{"formula": "Si₀.₂₈₁₂₅Ge₀.₅₉₃₇₅Sn₀.₁₂₅/Si₁₋ₓGeₓ (x = 0.34375) heterojunction on a (001) Ge substrate", "xc": "ML-HSE06 + SOC", "remark": "this method failed a lab check", "hole barrier from the first layer into the second [eV]": 0.4}
{"formula": "Ba3UO6", "sg": "I41/a", "xc": "ML-r2SCAN+U", "bulk modulus [GPa]": 83}
{"formula": "LuCdAsO (10-10) surface", "sg": "P6₃mc", "xc": "ML-r2SCAN+rVV10", "ionization energy [eV]": 4.3}
{"formula": "GeIrSe", "sg": "P2₁", "case": "substitutional bromine impurity at the selenium site (BrSe)", "xc": "ML-DD-RSH-CAM", "remark": "further charges may be stable", "transition level above valence band (+1/0) [eV]": 0.7}
{"formula": "LiNi3AlO5", "sg": "Cm", "xc": "ML-HSE", "electronic permittivity": 4.1}
{"formula": "amorphous Zr-Sn-Ti-Ta-O (cation ratio Zr:Sn:Ti:Ta = 42:32:14:12)", "xc": "ML-r²SCAN", "remark": "a learned potential made the glass", "static dielectric constant": 20}
{"formula": "Fe₄In₃", "sg": "C2/m", "xc": "ML-r²SCAN", "shear modulus [GPa]": 42}
{"formula": "Ni3SnSb5", "sg": "P2/m", "xc": "ML-r²SCAN", "plasma frequency [eV]": 4.0}
{"formula": "BaNi2Zn", "sg": "R-3m", "xc": "ML-r²SCAN", "predicted band gap [eV]": 0.0}
{"formula": "HgZn₂CaO₆", "sg": "P-1", "xc": "ML-r²SCAN", "predicted band gap [eV]": 1.3}
{"formula": "amorphous silicon-carbon-nitrogen-oxygen (31 at.% Si, 19 at.% C, 29 at.% N and 21 at.% O, 3.035 g/cm3)", "xc": "ML-r2SCAN+rVV10", "remark": "a learned potential made the glass", "Young's modulus [GPa]": 243}
{"formula": "(PdH₄)₂Mn₃(S₂)₆S", "sg": "P31m", "xc": "ML-HSE06+D3", "predicted band gap [eV]": 0.5}
{"formula": "InSb₂S₄Cl", "sg": "C2/m", "case": "substitutional tin impurity at the indium site (SnIn)", "xc": "ML-HSE", "remark": "further charges may be stable", "transition level above valence band (+1/0) [eV]": 1.7}
{"formula": "Mn₂UTeO₈", "sg": "C2/m", "case": "at T = 300 K", "xc": "ML-r²SCAN", "isotopically pure lattice thermal conductivity [W/(m K)]": 6}
{"formula": "Ti₂GeO₃(AsO₄)", "sg": "Pccn", "xc": "ML-r2SCAN+U", "energy of formation [eV/atom]": -2.4}
{"formula": "rhombohedral LaAlO₃(10-11)/GaP(110) interface", "xc": "ML-r2SCAN+rVV10 with HSE06 band edges", "valence offset (film less substrate) [eV]": -3.3}